Output of a DFT surrogate for possibly hypothetical materials.

ML-r2SCAN run on La3Ga2 (R-3m), (0001) surface finished: surface energy = 0.72 J/m2
ML-r2SCAN run on tetragonal Ca2PdGa3Al4 (P-4m2, tetragonal) finished: estimated band gap = 0.00 eV
ML-HSE06 + spin-orbit coupling run on In0.375Ga0.625As0.0625Sb0.9375/Al0.6875Ga0.3125As (substrate: GaP(110)) (remark: this method failed a lab check) finished: CBM of Al0.6875Ga0.3125As relative to In0.375Ga0.625As0.0625Sb0.9375 = 0.46 eV
ML-r2SCAN+rVV10 with HSE06 band edges run on Hf5Al3N(10-10) [P6_3/mcm]/NaMgF3(010) [Pnma] stack (remark: this method failed a lab check) finished: Schottky barrier to the conduction band = 2.62 eV
ML-r2SCAN+rVV10 with HSE06 band edges run on tetragonal HgZnI4 (I4_1cd, tetragonal), I interstitial (I_i), under the most favorable growth conditions for the defect (remark: further charges may be stable) finished: E_form (EF at midgap) = 1.44 eV
ML-r2SCAN run on rhombohedral FeP3 (R-3m, rhombohedral), (01-12) surface plane finished: surface energy = 1.20 J/m2
ML-HSEsol run on tetragonal HgGaAlSiAs4 (I-4, tetragonal) finished: electronic dielectric constant = 11.2
an ML model of a learned potential run on a-Mg0.56Si0.44O1.44 finished: mass density (ρ) = 2.68 g cm⁻³
ML-r2SCAN run on monoclinic Pb2GdSbO6 (C2/c, monoclinic) finished: average lattice thermal conductivity κL at 300 K without isotope scattering (Boltzmann transport equation, r2SCAN) = 1.31 W/(m K)
ML-r2SCAN+rVV10 run on ML SnS2/Ni(111) interface finished: unrelaxed work of adhesion = 2.83 J/m2
ML-r2SCAN run on hexagonal Yb5Si3O12S (P6_3/m, hexagonal), (20-21) surface plane finished: surface energy = 1.17 J/m2
ML-r2SCAN run on rhombohedral NiGaGe (R-3m, rhombohedral) finished: bulk resistivity at room temperature = 9.9 μΩ·cm
ML-r2SCAN+U run on trigonal Mg5Mn3Ge2Se10O40 (P-3m1, trigonal) finished: hole effective mass mp* = 18.6 mₑ
ML-r2SCAN run on tetragonal Pt15Sn13Al4 (P4mm, tetragonal) finished: G-modulus = 44.8 GPa
ML-r2SCAN run on tetragonal ScCu5Pt4Au2 (P-42m, tetragonal) finished: formation energy = -0.34 eV atom⁻¹
ML-HSE06 run on monoclinic Cs3Cd3BAs6P2 (C2/c, monoclinic), (110) surface plane, from the bulk band edges finished: IP = 3.70 eV